However they are worded, all statements below give machine-learned estimates of the named method's results, not calculations or measurements. Some random noise has been added.

At the ML-predicted r2SCAN level, the energy of segregation (dopant at the optimal interface site minus dopant in the semiconductor) for a single vanadium interstitial at the Si(001) face beneath a layer of Er5Si3 (Mn5Si3 type) (remark: an idealized interface) is -1.54 eV.
System: an interstitial O atom at the interface that Si(001) forms with amorphous Nb2O5 (remark: an idealized interface; a learned potential made the glass); functional: ML-predicted r2SCAN; interfacial segregation energy (energy at the preferred interface site, taking the semiconductor interior as zero): about -1.1 eV.
With the ML-predicted r2SCAN functional, the dopant segregation energy (best interface site relative to the semiconductor interior, negative if the interface is preferred) for interstitial Au at the junction of Zn and Si(001) (remark: an idealized interface) works out to -3.1 eV.
In ML-predicted r2SCAN, the best-site segregation energy (interface minus semiconductor interior) associated with the Zn_i defect where LaGe meets Si(111) (remark: an idealized interface) is -2.2 eV.
We consider an interface between NiGe and Ge(001) containing C on a host lattice site (remark: an idealized interface), for which the ML-predicted r2SCAN segregation energy (negative when the best interface site is more stable than a site inside the semiconductor) is about -0.8 eV.
What does ML-predicted r2SCAN give for the best-site segregation energy (interface minus semiconductor interior) of the Sc_i defect where Sc3Si5 meets Si(001) (remark: an idealized interface)? -1.0 eV.
In the case of substitutional Ga on the Si site at the buried interface of Ir-covered SiGe(110) (remark: an idealized interface), the best-site segregation energy from ML-predicted r2SCAN is -0.7 eV.
Next is the Be_Ge substitutional defect at the plane of contact between TiSi and Ge(111) (remark: an idealized interface), where ML-predicted r2SCAN puts the best-site segregation energy at -0.8 eV.
ML-predicted r2SCAN puts the segregation energy (dopant energy at the best interface site minus that inside the semiconductor) for Zn on a host lattice site located at the Si(001)/CuSe2 boundary (remark: an idealized interface) at -1.9 eV.
What does ML-predicted r2SCAN give for the bulk-to-interface segregation energy of the Cr_i defect at the interface that Si(111) forms with K (remark: an idealized interface)? -0.83 eV.
In this work, the dopant segregation energy (best interface site relative to the semiconductor interior, negative if the interface is preferred) for Zn on a host lattice site at the interface between Hf2Cu and SiGe(110) (remark: an idealized interface) at the ML-predicted r2SCAN level is -1.56 eV.
We consider an extra vanadium atom between lattice sites at the plane of contact between RhGe and SiGe(110) (remark: an idealized interface), for which the ML-predicted r2SCAN interface segregation energy is about -1.9 eV.
If you need the dopant segregation energy (best interface site relative to the semiconductor interior, negative if the interface is preferred) for interstitial Nb at the plane of contact between Sr and Ge(111) (remark: an idealized interface), ML-predicted r2SCAN gives about -1.7 eV.
The predicted energy of segregation (dopant at the optimal interface site minus dopant in the semiconductor) for the As_Si substitutional defect at the interface that SiGe(001) forms with amorphous Ca0.8Ge0.2O1.2 (remark: an idealized interface; a learned potential made the glass), using ML-predicted r2SCAN, is -0.4 eV.
